The following values are all machine-learning estimates of the named functional's results, rather than calculations or measurements. Some random noise has been added.

According to ML-HSE06, the pair dissociation energy (energy needed to split the neutral pair into isolated neutral defects) for an extra Ru atom between lattice sites taken up by a single vacancy in Si equals 3.8 eV.
Here the binding energy (cost of moving the two defects far apart, all species neutral) for Se at a site normally held by Ge in the first coordination shell of substitutional Zn in Ge is given by ML-HSE06 as about 2.2 eV.
The neutral-pair binding energy (positive when the pair is more stable than its separate neutral parts) for substitutional Pd on the Ge site and interstitial Zr in adjacent positions in the SiGe, ordered as zinc blende (the real alloy is random) lattice, according to ML-HSE06, is 2.1 eV.
The predicted neutral complex binding energy for the F-on-Si substitution immediately neighbouring substitutional Ga in silicon, using ML-HSE06, is 1.92 eV.
At the ML-HSE06 level, the defect-pair binding energy (all species neutral, positive for attraction) for a single Ta interstitial as a nearest neighbour of the Ag-on-Ge substitution in SiGe (F-43m) is 2.04 eV.
In the case of the 1NN complex of the W interstitial with Co at an interstitial site in Si (Fd-3m), the binding energy (energy released when two neutral defects form a neutral pair) from ML-HSE06 is about 1.3 eV.
Turning to the Mn-on-Si substitution and the Co-on-Si substitution on neighbouring sites in SiGe, the ML-HSE06 defect-pair binding energy (all species neutral, positive for attraction) amounts to 0.9 eV.
The ML-HSE06 number for the interstitial detachment energy (cost of moving the added interstitial far from the cluster, all species neutral) of the B interstitial held at a vacancy with two B on neighbouring lattice sites in silicon is 5.3 eV.
Result for SiGe, ordered as zinc blende (the real alloy is random) with Co occupying one Si site sitting right next to the As-on-Ge substitution, ML-HSE06 level, defect-pair binding energy (all species neutral, positive for attraction): about 1.8 eV.
We report the ML-HSE06 neutral-state binding energy for interstitial Cl adjacent to Si on the Ge sublattice in germanium as 0.00 eV.
What does ML-HSE06 give for the cumulative binding energy of a dopant-vacancy complex of composition N2V in germanium (remark: all defects neutral)? 3.24 eV.
